Machine-learning estimates, not calculations

diamond, Ca on C's site next to interstitial C by ML-HSE06 (remark: shallow levels aren't counted) → +2/+1 ionization level above the VBM 1.76 eV
hexagonal La2O3 in P-3m1, B at a site normally held by La and interstitial Ni side by side by ML-predicted HSE06 (remark: shallow levels aren't counted) → +3/+2 level relative to the VBM 1.05 eV
monoclinic HfO2, Br_O-Ta_Hf pair by estimated HSE06 (remark: shallow levels aren't counted) → (+2/+1) level measured from the valence band maximum 4.06 eV
cubic Y2O3 in Ia-3, Mo in place of one Y atom next to Zn replacing an Y atom by ML-HSE06 (remark: shallow levels aren't counted) → E(-2/-3) − E_VBM 5.42 eV
sphalerite ZnTe, antimony at a zinc site beside niobium substituting for zinc by surrogate HSE06 (remark: shallow levels aren't counted) → -1/-2 thermodynamic level (from VBM) 2.07 eV
α-GaN, first-neighbour pair formed by a single F interstitial and Ti occupying one Ga site by ML-HSE06 (remark: shallow levels aren't counted) → E(+1/0) − E_VBM 0.25 eV
zinc-blende GaAs, Cl_As-S_As complex by ML-HSE06 (remark: shallow levels aren't counted) → +3/+1 thermodynamic level (from VBM) 0.61 eV
Hf0.5Zr0.5O2 in hafnia's polar orthorhombic form, with Hf and Zr in alternate (001) planes, Ga on the Zr sublattice next to a single La atom replacing Zr by ML-HSE06 (remark: shallow levels aren't counted) → ε(0/-2) − E_V 1.29 eV
β-Ga2O3, first-neighbour pair formed by La at a site normally held by Ga and N on the O sublattice by ML-estimated HSE06 (remark: shallow levels aren't counted) → +2/+1 charge-state transition energy above the VBM 1.21 eV
cubic CdTe, one In atom in place of a host Cd atom next to substitutional Cu on the Cd site by surrogate HSE06 (remark: shallow levels aren't counted) → +1/0 charge-state transition energy above the VBM 0.03 eV
alpha-Al2O3, nearest-neighbour configuration of Re occupying one Al site and a single Ga atom replacing Al by estimated HSE06 (remark: shallow levels aren't counted) → transition level above valence band (-1/-2) 7.11 eV
3C-SiC, Mn_C-Na_i pair by surrogate HSE06 (remark: shallow levels aren't counted) → thermodynamic charge transition level (+2/+1) from the valence band 0.88 eV
MgO in Fm-3m, first-neighbour pair formed by substitutional Se on the O site and substitutional Cl on the O site by estimated HSE06 (remark: shallow levels aren't counted) → ε(+2/+1) referenced to the valence band edge 0.86 eV
cubic Sc2O3 in Ia-3, Zr-on-Sc substitution paired with an extra Mn atom between lattice sites at nearest-neighbour distance by ML-predicted HSE06 (remark: shallow levels aren't counted) → transition level above valence band (+2/+1) 3.54 eV
rutile SnO2, C on O's site next to interstitial H by ML-HSE06 (remark: shallow levels aren't counted) → location of ε(+7/+5) above the valence band edge 0.87 eV
ZrSiO4 in I41/amd, Cu_i interstitial beside Y on the Zr site by ML-HSE06 (remark: shallow levels aren't counted) → transition level above valence band (+1/0) 2.64 eV
zinc-blende SiGe, nearest-neighbour configuration of B substituting for Ge and substitutional O on the Si site, an ordered alloy by ML-estimated HSE06 (remark: shallow levels aren't counted) → 0/-1 ionization level above the VBM 0.75 eV
2H-WSe2 in P63/mmc, Al_W-Al_W pair by ML-HSE06 (remark: shallow levels aren't counted) → transition level for -1/-2 relative to the VBM 0.58 eV
InGaZnO4 in P2/m, complex formed by a Mn dopant on a Ga site and an interstitial vanadium atom, modeled as an ordered alloy by estimated HSE06 hybrid DFT (remark: shallow levels aren't counted) → trap level E_t − E_v (1+/2+) 2.4 eV
monoclinic ZrO2, complex of F occupying one O site and one In atom in place of a host Zr atom at nearest-neighbour separation by ML-HSE06 (remark: shallow levels aren't counted) → E(0/-2) − E_VBM 5.01 eV
diamond cubic Si, nearest-neighbour configuration of the Mg-on-Si substitution and the K-on-Si substitution by surrogate HSE06 (remark: shallow levels aren't counted) → thermodynamic +1/0 level above the valence band 0.57 eV
cuprite Cu2O, C interstitial and Si substituting for Cu on neighbouring sites by surrogate HSE06 (remark: shallow levels aren't counted) → 0/-1 level, VBM-referenced 1.24 eV
diamond-cubic Ge in Fd-3m, C atom at an interstitial site paired with a Li interstitial by ML-HSE06 (remark: shallow levels aren't counted) → energy of the 0/-1 transition above the valence band top 0.73 eV
wurtzite AlN in P63mc, Se at a site normally held by N directly beside Fe on the Al sublattice by ML-predicted HSE06 (remark: shallow levels aren't counted) → ε(+2/+1) above the valence band maximum 0.15 eV